Ta2Ir3Ge5 (Imm2) by ML-DFT (r2SCAN) -> predicted band gap 0.00 eV
Sc2Pd5Ge (scandium palladium germanide) (No. 55) by ML-DFT (r2SCAN) -> predicted band gap 0.00 eV
Sm-Ca-Pd compound SmCaPd (No. 146) by ML-DFT (r2SCAN) (remark: 4f levels left out) -> predicted band gap 0.00 eV
EuIn(BO3)2 (No. 148) by ML-DFT (r2SCAN) -> predicted band gap 0.39 eV
Sr5Ta4O15 (strontium tantalum oxide) (No. 165) by ML-r2SCANh -> predicted band gap 4.75 eV
Sc2NiGe2 (Cm) by ML-DFT (r2SCAN) -> predicted band gap 0.00 eV
Pu3Pd8Sb4 (plutonium palladium antimonide) (No. 12) by ML-DFT (r2SCAN) -> predicted band gap 0.00 eV
Ba-Hf-Bi-Ir compound BaHfBi4Ir (No. 4) by ML-r2SCAN+rVV10 -> predicted band gap 0.00 eV